Provenance: each value below was estimated by a machine-learned model emulating the named method, and none was calculated or measured. Some random noise has been added.

For a system consisting of an interface between amorphous Ta₀.₇La₀.₃O₂.₂ and Si(100) containing a single F interstitial (remark: an idealized interface; a learned potential made the glass), the ML-predicted r2SCAN dopant segregation energy (best interface site relative to the semiconductor interior, negative if the interface is preferred) is -2.1 eV.
According to ML-predicted r2SCAN, the dopant segregation energy for the Sc₅Pb₃ (relaxed from COD 2310215)/Ge(100) interface with the C interstitial (remark: an idealized interface) equals about -3.2 eV.
For the relaxed work of separation of Cd(0001)/tetragonal zirconia-structured HfO₂(001) with 5.6e14 B atoms per square centimetre between film and substrate (remark: this method failed a lab check: a work of adhesion's change between two substrates), ML-predicted r2SCAN+rVV10 yields 0.55 J/m2.
The predicted pair binding energy for neutral pair from neutral constituents (positive = bound) for the Na_Si–Zr_Si pair in zinc-blende Si0.5Ge0.5 (F-43m, #216, an ordered alloy), using ML-predicted HSE06, is about 2.38 eV.
We report the ML-predicted r2SCAN+rVV10 work of separation after relaxation for the Ca(001)-on-ReB₂(112̄0) interface carrying B at 1.25 monolayer coverage (remark: this method has passed no lab check, and failed one on pairs that react) as about 3.3 J/m2.
According to ML-predicted HSE06, the association energy (neutral defects, > 0 is attractive) for the Li_{i}–Li_{i} complex in zinc-blende SiGe (alloy with ordered site occupancy) equals 0.6 eV.
Result for the amorphous HfTiO₄/Si(100) interface with the Co_i defect (remark: an idealized interface; a learned potential made the glass), ML-predicted r2SCAN level, segregation energy (best interface site versus semiconductor bulk, negative values favour pile-up): -0.05 eV.
[ML-predicted r2SCAN] The relaxed separation work (lower of the values for leaving the impurity on the film or on the substrate) for Co(0001) on CaF₂(111) with 3.9e14 atoms/cm² of H where the two meet (remark: not checked against measurements) is 0.4 J/m2.
[ML-predicted r2SCAN] The solute segregation energy (energy with the dopant at its preferred interface site less that with it in the semiconductor) for an extra Hf atom between lattice sites located at the Si(110)/EuSi₂ boundary (remark: an idealized interface) is -2.84 eV.
When a defect pair of an interstitial sulfur atom and an interstitial copper atom (S_i–Cu_i) in AlAs is treated with ML-predicted HSE06, the E_bind (positive = bound) for neutral pair from neutral constituents is 1.3 eV.
With exchange and correlation described by ML-predicted r2SCAN, the best-site segregation energy (interface minus semiconductor interior) for Ta₃Au on Si(110) with the As_Si substitutional defect at the interface (remark: an idealized interface) is -0.9 eV.
Question: For Sn(100) on CoSi(110) with Mg at a coverage of 0.88 ML between them (remark: not checked against measurements), what is the work of separation (relaxed separated slabs minus the joined interface, per unit area, with the impurity on its preferred side) in ML-predicted r2SCAN? Answer: 1.3 J/m2.
For the Al(111)-on-SnO₂(110) interface carrying F at a dose of 1.2e15 cm^-2 (remark: not checked against measurements), the interfacial work of separation (both surfaces relaxed, impurity retained by the one that binds it more strongly) at the ML-predicted r2SCAN level of theory is 1.6 J/m2.
The ML-predicted HSE06 binding energy (positive if they attract) (between neutral defects) for F on O's site next to Sc on Y's site in cubic Y2O3 (Ia-3) is 1.11 eV.
For the E_bind (energy released on pairing) for neutral defects for Se on O's site next to interstitial Hf in β-Ga2O3 (C2/m), the ML-predicted HSE06 value is -0.7 eV.
